## CoNi3Pd4 (space group Pm)
ML-r2SCAN results
absolute DOS spin polarization at EF: 73.7 %